{"compound": "Ta2Si on an AlGaN2 (000-1) substrate", "method": "ML-r2SCAN with HSE06 band edges", "remark": "this method failed a lab check", "p-type Schottky barrier [eV]": 2.7}
{"compound": "Ru2B3 on GaSb(110)", "method": "ML-r2SCAN with HSE06 band edges", "remark": "this method failed a lab check", "p-type Schottky barrier [eV]": 0.3}
{"compound": "ScPd3 on O-terminated diamond(111)", "method": "ML-r2SCAN with HSE06 band edges", "remark": "this method failed a lab check", "p-type Schottky barrier [eV]": 1.5}
{"compound": "TiNi on an AlGaAs2 (001) substrate", "method": "ML-r2SCAN with HSE06 band edges", "remark": "this method failed a lab check", "p-type Schottky barrier [eV]": 0.9}
{"compound": "ZrNi2Ga on BeTe(110)", "method": "ML-r2SCAN with HSE06 band edges", "remark": "this method failed a lab check", "p-type Schottky barrier [eV]": 0.8}
{"compound": "Y5Si3 on a BeTe (110) substrate", "method": "ML-r2SCAN with HSE06 band edges", "remark": "this method failed a lab check", "p-type Schottky barrier [eV]": 1.2}
{"compound": "ErSi on an AlN (0001) substrate", "method": "ML-r2SCAN with HSE06 band edges", "remark": "this method failed a lab check; 4f levels left out", "p-type Schottky barrier [eV]": 3.5}
{"compound": "TaNi2 on a Si (110) substrate", "method": "ML-r2SCAN with HSE06 band edges", "remark": "this method failed a lab check", "p-type Schottky barrier [eV]": 0.6}
{"compound": "Be4B on AlGaN2(000-1)", "method": "ML-r2SCAN with HSE06 band edges", "remark": "this method failed a lab check", "p-type Schottky barrier [eV]": 3.0}
{"compound": "Ti3Pt on Ga2AsSb(001)", "method": "ML-r2SCAN with HSE06 band edges", "remark": "this method failed a lab check", "p-type Schottky barrier [eV]": 0.3}
{"compound": "Ni3Si on a ZnSe (110) substrate", "method": "ML-r2SCAN with HSE06 band edges", "remark": "this method failed a lab check", "p-type Schottky barrier [eV]": 1.4}
{"compound": "TaNi2 on a Ga2AsSb (110) substrate", "method": "ML-r2SCAN with HSE06 band edges", "remark": "this method failed a lab check", "p-type Schottky barrier [eV]": 0.3}
{"compound": "Au5Sn on SiGe(001)", "method": "ML-r2SCAN with HSE06 band edges", "remark": "this method failed a lab check", "p-type Schottky barrier [eV]": 0.2}
{"compound": "AuZn on an InP (110) substrate", "method": "ML-r2SCAN with HSE06 band edges", "remark": "this method failed a lab check", "p-type Schottky barrier [eV]": 0.9}
{"compound": "Ni3Ga on a GaN (0001) substrate", "method": "ML-r2SCAN with HSE06 band edges", "remark": "this method failed a lab check", "p-type Schottky barrier [eV]": 1.8}
{"compound": "VIr on a GaN (0001) substrate", "method": "ML-r2SCAN with HSE06 band edges", "remark": "this method failed a lab check", "p-type Schottky barrier [eV]": 2.2}